| Compound | Symmetry | Case | Method | Remark | Result |
|---|---|---|---|---|---|
| a-Bi2O3-BaO (46.2 mol% BaO, balance Bi2O3) | - | - | ML-r2SCAN | a learned potential made the glass | static dielectric constant 17.9 |
| Co(0001) on Hf-ended HfB2(0001) (aluminium diboride structure) | - | - | ML-r²SCAN+rVV10 | this method failed a lab check | work of separation 5.00 J/m² |
| Al1 Cu1 S4 Sn1 | I-4 | - | ML-r2SCAN | - | shear modulus 25.7 GPa |
| ordered In0.75Al0.25Sb | P-43m | In vacancy diffusion, ion charge: 3, path: the easiest | ML-HSE06 on a learned potential's paths | - | migration barrier 1.47 eV |
| Ag2 Cd1 S3 Se1 Sn1 | Cm | As substitutional on S | ML-HSE06 | further charges may be stable | transition level above valence band (+1/0) 0.14 eV |
| Pt(001) on Ti5Si3(10−10) (Mn5Si3 structure) | - | - | ML-r²SCAN+rVV10 | this method failed a lab check | work of separation 5.56 J/m² |
| Hf1 Hg6 Na4 Pr2 S13 | Fdd2 | - | ML-r²SCAN and r²SCAN+rVV10 | - | electronic permittivity 5.83 |
| amorphous In50Sn18Zn18W14 oxide | - | - | ML-r²SCAN+rVV10 | a learned potential made the glass | density 6.76 g/cm³ |